A fitted model's guesses for possibly hypothetical materials

a-Hf₂Nb₂O₉ on top of Si / ML-r2SCAN with hybrid band edges, after melting in r2SCAN (remark: this method failed a lab check) / electron tunneling barrier 0.48 eV
tetragonal Zr₂InGaO₇ in P4₂mc, #105 / ML-r2SCAN+rVV10 / heat of formation -2.91 eV/atom
SrSm2O4 in Pnma, at 300 K / ML-DFT-r2SCAN / lattice thermal conductivity without isotope scattering 2.68 W/(m K)
tetragonal Sc₆Cu₃Pd₁₀Au₅ in I422, #97 / ML-DFT-r2SCAN / estimated band-gap energy 0.00 eV
tetragonal K₂MnCl₄ in I4/mmm, #139 / ML-DFT-HSE06 / electronic contribution to the dielectric constant 2.61
orthorhombic Rb₂KVSe₃S in Pmn2₁, #31 / ML-r2SCAN+rVV10 / heat of formation -1.28 eV/atom
glassy W₂₅.₂Nb₁.₆O₆₀N₁₃.₂ / ML-r2SCAN+rVV10 (remark: a learned potential made the glass) / E_form -2.05 eV/atom
Na8HfSi6O18 in R-3m / ML-DFT-r2SCAN / electronic contribution to the dielectric constant 2.55
TbHg(110)/BaO₂(001) Schottky contact, fit 2 / ML-r2SCAN+rVV10 with HSE06 band edges (remark: this method failed a lab check; 4f levels left out) / Ec − EF at the interface 0.99 eV
monoclinic Li₂HgSe₂ in P2₁/c, #14 / ML-DFT-r2SCAN / ε_elec from r2SCAN 5.85
Cr3Re4Ta5 in P-6m2, (10-11) surface / ML-DFT-r2SCAN / E_vac − EF 4.23 eV
Ca in Pt at 600 K / ML-DFT-r2SCAN / GB segregation free energy -0.81 eV